Neural-network predictions for possibly hypothetical materials (not simulated directly):

Within ML-DFT-r2SCAN, Al3P2Pd3Au6O16 [Pmn21] is found to have an estimated E_gap of 0.00 eV. Within ML-DFT-r2SCAN, Hf₃AlCu₄Ir₂Pt₆ [P3̄1m, No. 162] is found to have a formation energy from the elements of -0.76 eV/atom. Within ML-DFT-r2SCAN, the (100) surface of Nb3Al2N [P4132] is found to have a workfunction of 3.84 eV. Within ML-DFT-r2SCAN, melt-quenched amorphous Si–Al–O–N (19.9 at.% Si, 19.9 at.% Al, 40.9 at.% O and 19.2 at.% N) (remark: a learned potential made the glass) is found to have an estimated bandgap with tail states of 3.52 eV.